At the ML-r2SCAN+rVV10 level, cubic Ca(111) on top of orthorhombic PtSi(100) (remark: this method failed a lab check) shows a work per unit area to separate the interface into two free surfaces of 2.91 J/m².